Machine-learning estimates, not calculations

corundum (Al<sub>2</sub>O<sub>3</sub>), defect pair of a barium-on-aluminum substitution and a lithium-on-aluminum substitution (BaAl–LiAl); estimated DFT-HSE06; E<sub>b</sub> for Ba<sub>Al</sub>[0] + Li<sub>Al</sub>[0] -> (Ba<sub>Al</sub>–Li<sub>Al</sub>)[0] (positive if bound): 2.49 eV
GaN, defect pair of a cadmium-on-gallium substitution and a titanium-on-gallium substitution (CdGa–TiGa); estimated DFT-HSE06; E<sub>b</sub> for neutral defects (positive if bound): 3.05 eV
InGaZnO4 (P2/m), Zn on Ga's site next to interstitial Zn, an ordered alloy; ML-DFT-HSE06; E<sub>b</sub> for Fermi energy at the conduction band edge (positive if bound): 1.4 eV
m-HfO<sub>2</sub>, defect pair of an yttrium-on-hafnium substitution and a lithium interstitial (Y<sub>Hf</sub>–Li<sub>i</sub>); ML-estimated DFT-HSE06; E<sub>b</sub> for Fermi energy at the conduction band edge (positive if bound): -0.02 eV
baddeleyite (ZrO<sub>2</sub>), defect pair of a barium-on-zirconium substitution and an indium-on-zirconium substitution (BaZr–InZr); ML-DFT-HSE06; E<sub>b</sub> for Ba<sub>Zr</sub>[+] + In<sub>Zr</sub>[-] -> (Ba<sub>Zr</sub>–In<sub>Zr</sub>)[0] (positive if bound): 0.96 eV
4H-SiC (No. 186), defect pair of a boron-on-carbon substitution and a zinc-on-silicon substitution (BC–ZnSi); ML-estimated DFT-HSE06; E<sub>b</sub> for B<sub>C</sub>[-] + Zn<sub>Si</sub>[2-] -> (B<sub>C</sub>–Zn<sub>Si</sub>)[3-] (positive if bound): -1.55 eV
wurtzite AlN (P63mc), Ag on Al's site next to Mo on Al's site; ML-predicted DFT-HSE06; E<sub>b</sub> for Ag<sub>Al</sub>[2-] + Mo<sub>Al</sub>[0] -> (Ag<sub>Al</sub>–Mo<sub>Al</sub>)[2-] (positive if bound): 0.3 eV
GaAs, defect pair of a phosphorus-on-arsenic substitution and a nitrogen interstitial (P<sub>As</sub>–N<sub>i</sub>); ML-predicted DFT-HSE06; E<sub>b</sub> for Fermi energy at mid-gap (positive if bound): 0.43 eV
diamond cubic Si (Fd-3m), interstitial Cr next to interstitial Li; ML-DFT-HSE06; E<sub>b</sub> for Cr<sub>i</sub>[0] + Li<sub>i</sub>[+] -> (Cr<sub>i</sub>–Li<sub>i</sub>)[+] (positive if bound): 0.34 eV
α-quartz SiO<sub>2</sub> (No. 154), defect pair of a nitrogen-on-oxygen substitution and a silicon vacancy (NO–VSi); ML-estimated DFT-HSE06; E<sub>b</sub> for Fermi energy at the valence band edge (positive if bound): 4.84 eV
ordered Hf<sub>0.5</sub>Zr<sub>0.5</sub>O<sub>2</sub> (No. 7), defect pair of an aluminum-on-zirconium substitution and a potassium interstitial (Al<sub>Zr</sub>–K<sub>i</sub>), an ordered alloy; ML-predicted DFT-HSE06; E<sub>b</sub> for Al<sub>Zr</sub>[0] + K<sub>i</sub>[+] -> (Al<sub>Zr</sub>–K<sub>i</sub>)[+] (positive if bound): 0.58 eV
tetragonal GeO<sub>2</sub>, defect pair of a strontium-on-germanium substitution and a tellurium-on-oxygen substitution (SrGe–TeO); ML-DFT-HSE06; E<sub>b</sub> for Sr<sub>Ge</sub>[2-] + Te<sub>O</sub>[0] -> (Sr<sub>Ge</sub>–Te<sub>O</sub>)[2-] (positive if bound): 0.56 eV